A fitted model's guesses for real and hypothetical materials:

Formula, Symmetry, System, Theory, Remark, Result
ordered BaSe₀.₂S₀.₈, "C2/m, monoclinic", "La_Ba defect, Δμ at the growth limit of lowest defect ΔHf", ML-r2SCAN with HSE06 band edges, further charges may be stable, midgap formation energy -1.13 eV
(001) Cr₅Zn₂Sb surface, "I4/mcm, tetragonal", -, ML-RPBE, -, E_ads(C) from RPBE 1.24 eV
Dion–Jacobson layered perovskite RbCa₂Ta₃O₁₀, -, V_Rb defect, ML-DFT-HSE06, further charges may be stable, (-1/0) thermodynamic transition level above the valence band edge 0.50 eV
a-Si0.5Zr0.3B0.2OxNy (N/(N+O) = 0.45), -, -, ML-r2SCAN+rVV10, a learned potential made the glass, formation energy -2.17 eV per atom
Li₆NiBr₈, "Fm3̄m, cubic", -, "ML-r2SCAN, quasi-harmonic to first order", -, mean linear thermal expansion coefficient at room temperature from r2SCAN 36.0 ppm/K
interface of NaNbO₃ with SrSnₓTi₁₋ₓO₃ (x = 0.75) on YScO₃(001), -, -, an ML model of a dielectric-dependent hybrid with spin–orbit coupling, this method failed a lab check, Ec(SrSn₀.₇₅Ti₀.₂₅O₃) - Ec(NaNbO₃) 1.60 eV
amorphous B57Ge43, -, -, ML-DFT-r2SCAN, a learned potential made the glass, low-frequency dielectric constant 17.8
interface of SrZrO₃ with BaₓPb₁₋ₓTiO₃ (x = 0.5) on SrZr₀.₂₅Hf₀.₇₅O₃(001), -, -, an ML model of a dielectric-dependent hybrid with spin–orbit coupling, this method failed a lab check, Ev(SrZrO₃) - Ev(Ba₀.₅Pb₀.₅TiO₃) -1.31 eV
CaYAlO₄, "I4mm, tetragonal", -, ML-DFT-r2SCAN, -, high-frequency dielectric constant ε∞ (r2SCAN) 3.77
Mg3MoN4, Pmn21, N vacancy, ML-DFT-HSE06, further charges may be stable, (0/+1) thermodynamic transition level above the valence band edge 3.10 eV
film of Li(110) on bismite-type Bi₂O₃(1̄01), -, -, ML-r2SCAN+rVV10 with HSE06 band edges, -, n-type Schottky barrier 0.76 eV
monoclinic MoO₂(010)/tetragonal AlInAs₂(100) [zincblende (110)] Schottky contact, -, -, ML-r2SCAN+rVV10 with HSE06 band edges, this method failed a lab check, n-type Schottky barrier 0.80 eV
(310) Tm₂C₂Te surface, "C2/c, monoclinic", -, ML-DFT-r2SCAN, -, surface energy σ 0.70 J/m²
PtO₂, "P3̄m1, trigonal", F_O defect, "an ML model of the study of a defect (r2SCAN+rVV10, against HSE06's band edges)", further charges may be stable, ΔHf of the defect at EF = E_VBM + Eg/2 in its most favorable growth limit 1.29 eV
Mg2AlAsN4, I-4, -, ML-r2SCAN+rVV10, -, electron effective mass m* 0.33 m0
Ir₂Ga₉, "P2₁/c, monoclinic", "V_Ir× defect, Ir-rich limit", ML-DFT-r2SCAN, -, formation enthalpy 2.73 eV
Ta6Sn2As, P-62m, -, ML-DFT-r2SCAN, -, plasma frequency ωp 2.96 eV
(101) ordered Hf₀.₂Zr₀.₈Zn surface, "P4/mmm, tetragonal", -, ML-DFT-r2SCAN, -, E_vac − EF 3.92 eV
Bi4Sb2S9, C2/c, -, ML-DFT-HSE06, -, estimated bandgap energy 1.85 eV
Ca3Nb6Zn3Ge4N8, Pmmm, -, ML-DFT-r2SCAN, -, estimated bandgap energy 0.00 eV
As₂SeO₂, "P2₁/c, monoclinic", "Seᵢ defect, Δμ at the growth limit of lowest defect ΔHf", ML-r2SCAN+rVV10 with HSE06 band edges, further charges may be stable, midgap formation energy 1.25 eV
(001) UPt₂Ge₂ surface, "I4/mmm, tetragonal", -, ML-RPBE, -, E_ads(H) from RPBE -0.01 eV
Li₃NbMo₂Se₄, "P1̄, triclinic", -, ML-DFT-r2SCAN, without LO-TO splitting, highest Γ-point phonon frequency 393 cm⁻¹
SrGe₄S₇, "P1, triclinic", -, ML-r2SCAN+D4, -, estimated bandgap energy 1.85 eV
LuAlCO, "P6₃mc, hexagonal", -, ML-PBEsol+U, without LO-TO splitting, highest Γ-point phonon frequency 764 cm⁻¹
Mg₂Sc₂Se₅, "Im3̄m, cubic", "V_Se defect, Δμ at the growth limit of lowest defect ΔHf", ML-r2SCAN with HSE06 band edges, further charges may be stable, midgap formation energy 0.60 eV
(107) Au₂F₅ surface, "I4/mmm, tetragonal", -, ML-DFT-PBEsol, -, surface energy σ 0.16 J/m²
amorphous Bi43Si35Ba22 oxynitride with 28% N, -, -, ML-r2SCAN+rVV10, a learned potential made the glass, elastic modulus (E) 55 GPa
monolayer HfSe2 on Mg(0001), -, -, ML-r2SCAN+rVV10 with HSE06 band edges, this method failed a lab check, n-type Schottky barrier 0.19 eV
Zn13SeS12, R-3, -, ML-DFT-r2SCAN, -, high-frequency dielectric constant ε∞ (r2SCAN) 5.78
(210) Cu₃BS₄ surface, "P4̄3m, cubic", -, ML-DFT-PBEsol, -, E_vac − EF 5.64 eV
(121) InLaS₃ surface, "Pnma, orthorhombic", -, ML-DFT-r2SCAN, -, valence band maximum below the vacuum level 6.06 eV